These calculated values have been blurred a little, so none is exact

formula  symmetry  case  theory  remark  result
o-hafnium dioxide  Pca21, #29  fluorine-on-oxygen substitution neighboring an aluminum-on-hafnium substitution  approximate HSE  the host may rearrange around Al_Hf–F_O(+2); the host may rearrange around Al_Hf(+1)  pairing energy (Fermi level at the host's own trapped hole's level, isolated defects minus complex) 0.16 eV
alpha-aluminium oxide  R-3c, #167  vacancy on the aluminum sublattice neighboring a fluorine-on-oxygen substitution  approximate HSE  v_Al can rearrange into a lower defect  pairing energy (EF = Ev + Eg/2, isolated defects minus complex) 2.01 eV
diamond cubic Si  Fd-3m  Sb on Si's site next to Zn on Si's site  approximate HSE  -  pairing energy (neutral defects, isolated defects minus complex) 1.64 eV
low quartz (silicon(IV) oxide)  -  interstitial hydrogen neighboring a vacancy on the oxygen sublattice  approximate HSE  -  pairing energy (EF = Ev + Eg/2, isolated defects minus complex) 0.76 eV
α-gallium mononitride  -  scandium-on-gallium substitution neighboring a sulfur-on-nitrogen substitution  approximate HSE  -  pairing energy (p-type limit, EF = Ev, isolated defects minus complex) 0.14 eV